According to ML-DFT (r2SCAN), HfIrAu [C2/m, No. 12] has a minimum plasma energy ħω_p of 3.06 eV. According to ML-DFT (r2SCAN), SrMgZnSn$_{2}$ [I$\bar{4}$m2, No. 119] has a minimum plasma energy ħω_p of 2.45 eV.